Surrogate-model predictions

crystal & symmetry & case & functional & result \\
\hline
CuAu-I ordered InGaAs2 & P-4m2 & C on As's site next to Sc on In's site, an ordered alloy & surrogate HSE06 & binding energy of the complex (positive if bound) for C_As[-] + Sc_In[0] → (C_As-Sc_In)[-] -0.01 eV \\
diamond cubic silicon & Fd-3m & (Na_i–Mn_i) defect complex & surrogate HSE06 & binding energy of the complex (positive if bound) for neutral pair from neutral constituents 0.35 eV \\
HfZrO4 & Pc & K on Hf's site next to Re on Zr's site, an ordered alloy & estimated HSE06 & binding energy of the complex (positive if bound) for neutral pair from neutral constituents 6.26 eV \\
baddeleyite (zirconium dioxide) & - & (Zr_i–Cd_Zr) defect complex & ML-HSE06 & binding energy of the complex (positive if bound) for Cd_Zr[-] + Zr_i[4+] → (Cd_Zr-Zr_i)[3+] 1.72 eV \\
ZrSiO4 & I41/amd & Sn on Zr's site next to a vacancy of Zr & surrogate HSE06 & binding energy of the complex (positive if bound) for neutral pair from neutral constituents 0.06 eV \\
CaF2 & Fm-3m & I on F's site next to Lu on Ca's site & ML-predicted HSE06 & binding energy of the complex (positive if bound) for I_F[0] + Lu_Ca[-] → (I_F-Lu_Ca)[-] 1.14 eV \\
hexagonal lanthana & - & (Cl_i–As_La) defect complex & ML-estimated HSE06 & binding energy of the complex (positive if bound) for neutral pair from neutral constituents 1.04 eV \\
β-Ga2O3 & C2/m & Li on Ga's site next to interstitial O & ML-predicted HSE06 & binding energy of the complex (positive if bound) for Li_Ga[2-] + O_i[0] → (Li_Ga-O_i)[2-] 0.6 eV \\
wurtzite zinc oxide & P63mc & (S_O–Al_Zn) defect complex & estimated HSE06 & binding energy of the complex (positive if bound) for Al_Zn[+] + S_O[0] → (Al_Zn-S_O)[+] -0.33 eV \\
m-hafnia & - & (H_i–Zr_Hf) defect complex & ML-HSE06 & binding energy of the complex (positive if bound) for Zr_Hf[0] + H_i[-] → (Zr_Hf-H_i)[-] 0.11 eV \\
α-quartz silica & P3221 & (O_i–K_i) defect complex & ML-predicted HSE06 & binding energy of the complex (positive if bound) for K_i[+] + O_i[+] → (K_i-O_i)[2+] -0.76 eV \\
cuprite copper(I) oxide & - & (Si_Cu–Ge_Cu) defect complex & ML-estimated HSE06 & binding energy of the complex (positive if bound) for Fermi energy at mid-gap -0.35 eV \\